Surrogate-model predictions

Formula & Symmetry & System & Theory & Remark & Result \\
\hline
β-gallium(III) oxide & - & $\mathrm{N_{i}}$–$\mathrm{V_{Ga}}$ complex & surrogate hybrid DFT (HSE06) & - & binding energy (positive if they attract) (Fermi level at the conduction band's bottom) -0.31 eV \\
gallium(III) arsenide & - & $\mathrm{Fe_{Ga}}$–$\mathrm{Fe_{Ga}}$ complex & surrogate hybrid DFT (HSE06) & shallow levels aren't counted & transition level above valence band (0/-1) 0.6 eV \\
SiC & P63mc & Sc migration by the interstitial mechanism, 4H, charge +3 & estimated DFT (r2SCAN) & - & migration barrier 2.29 eV \\
HfO2 & Pca21 & Ag on Hf's site next to Li on Hf's site & estimated hybrid DFT (HSE06) & - & binding energy (positive if they attract) (Ag_Hf(-1) + Li_Hf(-3) → Ag_Hf–Li_Hf(-4)) 0.46 eV \\
gallium(III) nitride & - & $\mathrm{P_{Ga}}$–$\mathrm{F_{N}}$ complex & estimated hybrid DFT (HSE06) & shallow levels aren't counted & transition level above valence band (+2/0) 2.76 eV \\
wurtzite BeO & P63mc & Be on O's site next to interstitial Co & ML-estimated hybrid DFT (HSE06) & - & binding energy (positive if they attract) (Be_O(-1) + Co_i(+1) → Be_O–Co_i(0)) 4.04 eV \\
magnesia & - & $\mathrm{Ti_{Mg}}$–$\mathrm{Be_{Mg}}$ complex & ML-predicted hybrid DFT (HSE06) & - & binding energy (positive if they attract) (Fermi level at the conduction band's bottom) 0.48 eV \\
ZnTe & F-43m & Hf on Zn's site next to W on Zn's site & ML-hybrid DFT (HSE06) & - & binding energy (positive if they attract) (Fermi level at mid-gap) 0.27 eV \\